# Properties predicted by machine learning (not simulated directly)

Formula & Space group & System & Functional & Remark & (0/−) charge transition level above the VBM [eV] \\
\hline
trigonal MoSeO & #164 & antisite Se on the Mo sublattice & ML-DD-RSH-CAM & further charges may be stable & 0.8 \\